Output of a DFT surrogate for materials that may not exist (not first-principles results):

Calculations on the GaN/amorphous Nd0.9Si0.1O0.94N0.4 interface with ML-r2SCAN with hybrid band edges (remark: a learned potential made the glass; this method failed a lab check; 4f levels left out) yield an electron barrier height of 0.86 eV.
With ML-r2SCAN with hybrid band edges, we obtain for the InAs/amorphous La2Sn2O7 interface (remark: a learned potential made the glass; this method failed a lab check) an electron barrier height of 1.73 eV.